At the ML-r²SCAN level, the crystalline MoZnC₂/Al₂O₃ interface, with 7 interfacial O atoms per nm² (remark: a learned potential made the glass; this method failed a lab check) shows an effective work function of 4.8 eV.